This document contains no calculations or measurements, only machine-learned estimates of what each named method would give. Some random noise has been added.

Next is the nearest-neighbour pair of the As_S substitutional defect and Cl occupying one S site in monolayer MoS2 (remark: all defects neutral), where ML-HSE06 puts the defect-defect binding energy at 1.6 eV.
With exchange and correlation described by ML-HSE06, the defect binding energy (pair and separate parts all uncharged, positive means bound) for ZrSiO4 (I41/amd) with one Li atom in an interstitial position sitting right next to the Ti interstitial is 0.2 eV.
System: interstitial Co held at a vacancy with two Mg on neighbouring lattice sites in silicon (remark: all defects neutral); functional: ML-HSE06; incremental interstitial binding energy: 2.38 eV.
When the Cu(001)-on-VSi-ended A15-type V3Si(001) interface carrying 1.4e15 atoms/cm² of Al (remark: not checked against measurements) is treated with ML-r2SCAN, the work of separation is 2.6 J/m2.
In the case of the Hf_Si substitutional defect and an empty Ge lattice site in adjacent positions in the SiGe, ordered as zinc blende (the real alloy is random) lattice, the binding energy (drop in energy from two distant neutral defects to one neutral pair) from ML-HSE06 is about 2.72 eV.
The short answer is that the ML-r2SCAN segregation energy per dopant atom for Al occupying one Si site placed at the In-on-SiGe(001) interface (remark: an idealized interface) is -0.8 eV.
At the ML-r2SCAN+rVV10 level, the relaxed separation work for the Ag(111)-on-rhenium diboride-type ReB2(11-20) interface carrying an amount of B equivalent to 2/3 ML (remark: this method has passed no lab check, and failed one on pairs that react) is 2.03 J/m².
For the nearest-neighbour configuration of the Ge_Si substitutional defect and the Mn-on-Si substitution in silicon, we find the ML-HSE06 binding energy (drop in energy from two distant neutral defects to one neutral pair) to be -0.1 eV.
For reference, the ML-HSE06 pair binding energy (neutral charge states, negative if unbound) for an extra O atom between lattice sites and one Hf atom in an interstitial position in adjacent positions in the AlAs lattice is about 2.55 eV.
With exchange and correlation described by ML-r2SCAN, the best-site segregation energy (interface minus semiconductor interior) for Se on the Ge sublattice at the interface of Ti2AlC on Ge(001) (remark: an idealized interface) is about -2.8 eV.
ML-HSE06 binding energy of the added interstitial for germanium containing an extra S atom between lattice sites attached to a vacancy with two P on neighbouring lattice sites (remark: all defects neutral): 2.83 eV.
Using ML-HSE06, we find that the pair binding strength (energy by which the neutral pair lies below its separate neutral constituents) for a single Mo adatom and an adsorbed O atom side by side in monolayer MoTe2 is about 1.2 eV.
ML-HSE06 puts the interstitial-to-cluster binding energy for a vacancy decorated with one Te on adjacent substitutional sites in Si (Fd-3m) after capturing an interstitial vanadium atom (remark: all defects neutral) at about 3.07 eV.
The table lists the ML-HSE06 pair binding energy for a single Ru interstitial and the F_Sb substitutional defect side by side in zinc-blende GaSb (remark: all defects neutral) as 1.9 eV.
Evaluating the binding energy (energy released when two neutral defects form a neutral pair) for the first-neighbour pair formed by Te substituting for As and the Si-on-As substitution in BAs with ML-HSE06 gives 1.7 eV.
For the Ag(111)/Mo-ended A15-type Mo3Si(001) interface after the addition of 2.8e14 Zr atoms per square centimetre (remark: this method has passed no lab check, and failed one on pairs that react), the ML-r2SCAN+rVV10 interfacial work of separation is 2.45 J/m2.
